These calculated values have been blurred a little, so none is exact.

The approximate DFT-r2SCAN data give the transition level above valence band (+1/0) for a defect pair of an aluminum atom occupying a silicon lattice site and a vacant silicon site (Al(Si)–Va(Si)) in 3C-silicon carbide (F-43m, #216) (remark: Al_Si–v_Si(+1) can rearrange into a lower defect; Al_Si–v_Si(0) can rearrange into a lower defect; Al_Si–v_Si can rearrange into a lower defect) as about -0.08 eV.
With the approximate DFT-HSE06 functional, the binding energy (positive if they attract) (Ga_Si(-1) + vanadium_Si(+1) → Ga_Si–vanadium_Si(0)) for a defect pair of a gallium atom occupying a silicon lattice site and a vanadium atom occupying a silicon lattice site in 4H-silicon carbide (P6_3mc, #186) works out to about 0.4 eV.
Density functional theory with approximate HSE06 + SOC puts the shift of the electron barrier for S_Si in the amorphous layer of the a-Ti0.50(Si,Ge)0.50/Si0.5Ge0.5 contact (wide sample 1, site 1, neighbors: 3 Ge + 1 Si) at about -0.2 eV.
For reference, the approximate DFT-r2SCAN partition energy (inside Si0.5Ge0.5 less inside Si) for tellurium occupying Ge or Si lattice sites at the interface of Si0.5Ge0.5 on (110)-oriented silicon (1.19×10¹⁴ cm⁻²) (remark: the alloy is an ordered stand-in) is 0.10 eV.
With the approximate DFT-r2SCAN functional, the transition level above valence band (+1/0) for a defect pair of a chlorine atom occupying a sulfur lattice site and a vacant sulfur site (Cl(S)–Va(S)) in zinc blende ZnS (F-43m, #216) (remark: the host may rearrange around Cl_S–v_S(0)) works out to 2.3 eV.
Within the approximate DFT-HSE06 approximation, the metastable transition level below conduction band (+7/+6) for S on O's site next to S on O's site in monoclinic HfO2 (P21/c) (remark: S_O–S_O(+6) may not be converged; the host may rearrange around S_O–S_O(+6); a level of S_O–S_O may be missing) takes the value 5.30 eV.
The table lists the approximate DFT-r2SCAN lowest energy found relative to the nearest pair (charge -4, 4.33 Å apart) for a defect pair of a nitrogen atom occupying an oxygen lattice site and a vacant yttrium site (N(O)–Va(Y)) in cubic yttria (remark: N_O–v_Y(-4) may not be converged) as about -0.56 eV.
Within approximate DFT-r2SCAN, the transition level above valence band (0/-1) for a defect pair of a hafnium atom occupying an aluminum lattice site and a magnesium atom occupying an aluminum lattice site (Hf(Al)–Mg(Al)) in theta-aluminum oxide comes to 4.4 eV.
Using approximate r2SCAN with hybrid band edges, we find that the hole barrier for a-Hf2La2O7 on a Si3Ge substrate (remark: a learned potential made the glass; this method failed its lab check) is 2.8 eV.
For a defect pair of a fluorine atom occupying an oxygen lattice site and an indium atom occupying a hafnium lattice site (F(O)–In(Hf)) in monoclinic hafnia, approximate DFT-r2SCAN gives the lowest energy found relative to the nearest pair (charge 0, 3.57 Å apart) as about 0.2 eV.
When tin in hexagonal close-packed cobalt at 700 K is treated with approximate DFT-r2SCAN, the free energy of segregation to grain boundaries is about -0.50 eV.
We report the approximate HSE06 + SOC hole barrier from the first layer into the second for the InP–InAs0.875P0.125 heterointerface, strained to InP (001) as about -0.4 eV.
Modelling a defect pair of a boron atom occupying an aluminum lattice site and a hafnium atom occupying an aluminum lattice site (B(Al)–Hf(Al)) in wurtzite aluminum nitride with approximate PBE0, one finds that the binding energy (positive if they attract) (B_Al(0) + Hf_Al(+1) → B_Al–Hf_Al(+1)) is 0.39 eV.
[approximate DFT-HSE06] The energy relative to the main interface site (in place of Si, in the second atomic layer of Si) for antimony occupying Ge or Si lattice sites at the interface of Si0.75Ge0.25 on (001)-oriented silicon (1.69×10¹⁴ cm⁻²) (remark: the alloy is an ordered stand-in) is about 0.0 eV.
Entry for a defect pair of an oxygen atom occupying an arsenic lattice site and a tellurium atom occupying an arsenic lattice site (O(As)–Te(As)) in zinc blende gallium arsenide (remark: the host may rearrange around O_As–Te_As(0)): approximate DFT-HSE06 binding energy (positive if they attract) (between neutral defects) = 1.31 eV.
